Output of a DFT surrogate for possibly hypothetical materials:

Q: What does ML-r2SCAN+rVV10 give for the (10-1) facet of As2MnTe4 [C2/m, No. 12]?
A: The ionization energy is 4.74 eV.

Task: estimate the ML-r2SCAN+rVV10 with HSE06 band edges result for a tetragonal ZrH2 (101)/grossite CaAl4O7 (100) Schottky contact (remark: this method failed a lab check).
Answer: electron barrier 1.39 eV

Q: What does ML-r2SCAN give for Sr3LaIn4 [P4/mmm]?
A: The plasma frequency is 4.03 eV.

Task: estimate the ML-r2SCAN result for Ca3Mg3Si2Hg2 [R-3m].
Answer: plasma frequency 2.71 eV

Task: estimate the ML-r2SCAN+rVV10 with HSE06 band edges result for a Hg vacancy defect in AgAlHg2Se4 [I-4, No. 82] (remark: further charges may be stable).
Answer: transition level above valence band (0/-1) 0.20 eV

Task: estimate the ML-r2SCAN result for Hf6Nb3Zn22 [Fd-3m].
Answer: formation energy -0.26 eV/atom

Q: What does ML-r2SCAN+rVV10 give for the (001) facet of Ba3Bi4Zn4 [Immm, No. 71]?
A: The work function is 2.99 eV.

Q: What does ML-r2SCAN+rVV10 give for the (110) surface of CaBi2O4 [C2/m] (from the bulk band edges)?
A: The ionization energy is 5.03 eV.

Task: estimate the ML-r2SCAN+rVV10 result for AgCl6CuRb2 [P21, No. 4].
Answer: mean electron effective mass 1.23 m_e

Q: What does ML-PBEsol give for C3Ge2Mn5 [R-3m, No. 166]?
A: The phonon-limited resistivity at 300 K is 55 μΩ cm.

Task: estimate the ML-r2SCAN result for the dilute limit of Al doping in Cr [Im-3m, No. 229].
Answer: heat of solution from its element -0.40 eV

Task: estimate the ML-r2SCAN result for the amorphous HfSiO4/crystalline NbIr interface (remark: a learned potential made the glass).
Answer: unrelaxed work of separation 2.52 J/m²

Q: What does ML-r2SCAN+rVV10 give for Ca3Ce3In2Ni3Sb8 [P1]?
A: The shear modulus is 33.1 GPa.

Q: What does ML-RPBE give for the (110) surface of Pd3Pt [Pm-3m]?
A: The adsorption energy of H by RPBE is -0.42 eV.

Q: What does an ML model of the study of a defect (r2SCAN, against HSE06's band edges) give for a F substitutional on O in Ruddlesden–Popper O10Sr4Ti3 (remark: further charges may be stable)?
A: The defect's formation energy in mid-gap, under the growth that favours it is -1.93 eV.

Q: What does ML-r2SCAN give for amorphous tungsten silicon oxynitride (Si/(W+Si) = 0.49, N/(N+O) = 0.35) (remark: a learned potential made the glass)?
A: The static dielectric constant is 9.9.

Task: estimate the ML-r2SCAN result for S3SbSr [R3, No. 146].
Answer: shear modulus 10.8 GPa

Task: estimate the ML-r2SCAN result for Cl3CsMg [R-3m, No. 166] (remark: without LO-TO splitting).
Answer: highest zone-center phonon frequency 337 cm-1

Q: What does ML-r2SCAN+rVV10 give for the (100) surface of NaGaSb2 [Pna21]?
A: The ionization energy is 3.95 eV.

Q: What does ML-r2SCAN with hybrid band edges give for amorphous Be0.7Mg0.3O1 on GaN (remark: a learned potential made the glass; this method failed a lab check)?
A: The electron barrier is 2.37 eV.

Task: estimate the ML-r2SCAN result for Ca5CoZn4 [P-1].
Answer: plasma frequency 2.70 eV

Q: What does ML-PBEsol give for the (01-11) facet of Al2CsLa4Si8 [P-3m1, No. 164]?
A: The surface energy is 0.80 J/m2.

Q: What does an ML model of the study of adsorption in HSE06 (starting from r2SCAN's structures) give for the (321) surface of Cs5(AsN2)3 [Im-3m]?
A: The adsorption energy of O by HSE06 is 1.18 eV.

Task: estimate the ML-r2SCAN and r2SCAN+rVV10 result for SiSe [F-43m].
Answer: electronic permittivity 7.88

Q: What does ML-r2SCAN give for CoPd4Pt [C2/m, No. 12]?
A: The bulk modulus is 194 GPa.

Task: estimate the ML-DD-RSH-CAM result for interstitial Ni in Br3NNi3 [P21/m, No. 11] (remark: further charges may be stable).
Answer: transition level above valence band (+1/0) 2.48 eV

Task: estimate the ML-r2SCAN+rVV10 result for amorphous Hf0.66Sc0.25Sr0.09O1.78 (remark: a learned potential made the glass).
Answer: Young's modulus 133 GPa

Q: What does ML-HSE06 give for amorphous Ge0.33Sb0.15Te0.52 (remark: a learned potential made the glass)?
A: The predicted gap without tail states is 1.19 eV.

Q: What does ML-r2SCAN give for Ag6Al2F14HK [C2/c, No. 15] (T = 300 K)?
A: The isotopically pure lattice thermal conductivity is 0.64 W/(m K).

Task: estimate the ML-r2SCAN result for a neutral Ga vacancy defect in Fe2GaTa [F-43m, No. 216] (Ga-rich).
Answer: formation energy 2.47 eV

Task: estimate the ML-r2SCAN result for ScCu2Ga on diamond(110).
Answer: interface energy 3.42 J/m²

Q: What does ML-HSE06 with spin–orbit coupling give for the interface of InAs0.5P0.3125Sb0.1875 with In0.5Al0.5As0.4375Sb0.5625, (001) orientation, at the in-plane lattice constant of InAs (remark: this method failed a lab check)?
A: The electron barrier from the first layer into the second is 0.77 eV.